All results below come from a machine-learned surrogate that estimates what the named method would give; none is a calculation or measurement. Some random noise has been added.

The ML-predicted r2SCAN+rVV10 functional places the work of separation after relaxation for Bi(0001) bonded to ruthenium diboride-type RuB2(110) with N at a coverage of 1.43 ML in between (remark: this method has passed no lab check, and failed one on pairs that react) at 0.6 J m-2.
Next is a complex of interstitial Mn and interstitial Cr (Mn_i–Cr_i) in diamond-cubic germanium, where ML-predicted DFT-HSE06 puts the complex binding energy for neutral defects (> 0 is attractive) at 2.55 eV.
Evaluating the segregation energy (minimum dopant energy over interface sites minus its energy within the semiconductor) for Hf5Ge3 on Si(111) with As substituting for Si at the interface (remark: an idealized interface) with ML-predicted DFT-r2SCAN gives about -0.9 eV.
Our ML-predicted DFT-HSE06 estimate of the E_bind (positive means attraction) for neutral pair from neutral constituents for the (C_{Ge}–Nb_{Si}) defect complex in zinc blende Si0.5Ge0.5 (F-43m, alloy in an ordered configuration) is 1.4 eV.
Applied to a complex of magnesium on the silicon site and vanadium on the germanium site in zinc blende Si₀.₅Ge₀.₅ (ordered mixed crystal), ML-predicted DFT-HSE06 gives the binding energy E_b (energy released on pairing) for neutral defects as 1.56 eV.
The ML-predicted DFT-HSE06 number for the E_bind (neutral pair from neutral constituents, positive means attraction) of H on Ge's site next to In on Ge's site in zinc-blende SiGe (F-43m, an ordered alloy) is 0.9 eV.
Within the ML-predicted DFT-HSE06 approximation, the binding energy (positive if they attract) (between neutral defects) for the Ga–W complex (GaCd–WCd) in CdTe takes the value about 0.4 eV.
In the case of the N3BeV cluster in α-germanium, the overall cluster binding energy (all species neutral, positive when more stable than the fully separated parts) from ML-predicted DFT-HSE06 is 6.1 eV.
If you need the pair binding energy (positive means attraction) for neutral pair from neutral constituents for Si substituting for O paired with the Mo interstitial (Si$_\text{O}$–Mo$_\text{i}$) in rutile germanium oxide, ML-predicted DFT-HSE06 gives 2.77 eV.
Note on Zn at the Zr position next to interstitial Na in baddeleyite (zirconium(IV) oxide): binding energy Eb (neutral defects, energy cost of separating the pair) with ML-predicted DFT-HSE06 is 5.2 eV.
